Approximate values: calculated results with some random noise added.

The energy change on moving the impurity from the main interface site to the As site in the first atomic layer of GaAs obtained with approximate HSE06 hybrid DFT for interfacial Se occupying As or P lattice sites in the In₀.₅Ga₀.₅P/GaAs(001) heterostructure (1.56 x 10^14 cm^-2) is 0.04 eV.
Within approximate r2SCAN meta-GGA, the energy barrier for three-dimensional migration for vacancy-assisted diffusion of substitutional tungsten on tantalum sites in rock-salt TaC comes to about 4.34 eV.
Question: For P replacing Si in atomic plane 1 of the interface between amorphous Ti₀.₅₀Si₀.₅₀ and Si (site 5, coordinated to 1 Ti and 4 Si, wide sample 6), what is the change in n-type Schottky barrier height in approximate r²SCAN (VASP, unrelaxed, cutoff ev: 450, datasets: semicore)? Answer: -0.2 eV.
The entry for the Au(100)/1L PtSe₂ junction records the approximate r²SCAN+rVV10 unrelaxed W_sep as 1.0 J m-2.
[approximate r2SCAN meta-GGA] The energy of the lowest-lying structure found with net charge +2 and pair distance 5.13 Å, referenced to the closest pair for Si on In's site next to Sn on In's site in bixbyite In2O3 (Ia-3) is about 0.32 eV.
For the shift in band alignment of AlN with respect to GaN for substitutional As on the N site at the AlN/GaN(0001) interface (0.71 x 10^14 cm^-2), the approximate r2SCAN meta-GGA value is -0.10 eV.
Going by approximate HSE06 hybrid DFT, the binding energy of the complex for neutral pair from neutral constituents (> 0 is attractive) for the phosphorus-antimony pair (P_Si–Sb_Si) in zinc-blende SiGe (ordered mixed crystal) (remark: P_Si(+1) can rearrange into a lower defect) should be 0.0 eV.
System: the aluminum-vacancy pair (Al_Zn–Va_Zn) in sphalerite (ZnS); functional: approximate HSE06 hybrid DFT; binding energy of the complex for neutral pair from neutral constituents (> 0 is attractive): about 2.52 eV.
Approximate PBE0 predicts the binding energy of the complex for Al_Zr[0] + La_Hf[+] ⇌ (Al_Zr–La_Hf)[+] (> 0 is attractive) for the aluminum-lanthanum pair (Al_Zr–La_Hf) in Hf1 O4 Zr1 (Pc, ordered mixed crystal) (remark: the host may rearrange around Al_Zr–La_Hf(+1); the host may rearrange around La_Hf(+1)) to be 1.21 eV.
With approximate HSE06 hybrid DFT, the binding energy of the complex for Fermi level at the host's own trapped hole's level (> 0 is attractive) for N on O's site next to Y on Hf's site in HfZrO4 (Pc, an ordered alloy) (remark: the host may rearrange around N_O–Y_Hf(+6); N_O–Y_Hf(+6) may not be converged; the host may rearrange around N_O(+7); N_O(+7) may not be converged; the host may rearrange around Y_Hf(+1)) is 0.79 eV.
Evaluating the band offset CBM(β-Al₀.₇₅In₀.₂₅GaO₃) − CBM(β-AlGaO₃) for the β-AlGaO₃/β-In₀.₂₅Al₀.₇₅GaO₃ heterojunction on β-AlGaO₃(001) with approximate dielectric-dependent hybrid + SOC gives -0.68 eV.
Question: For the W Σ3(112) grain boundary with Si substituted at the loose site, what is the segregation energy per point defect in approximate r²SCAN (Ansatz, on a learned potential's structure, grain ang: 16, mesh ang: 40, relaxed ang: 10)? Answer: about -0.2 eV.
We report the approximate r2SCAN meta-GGA migration energy barrier along the [0 0 1] direction for Nᵢ diffusion in orthorhombic YF₃ (charge state -3) (remark: r2SCAN's barrier changed by +0.31 eV from the smaller supercell to the larger, so it may not be converged in the cell's size) as about 1.55 eV.
Next is the interface between Sb(0001) and NaTaO₃(010) (orthorhombic perovskite structure), where approximate r²SCAN+rVV10 with HSE06 band edges puts the E_c − E_F at the interface at 1.5 eV.
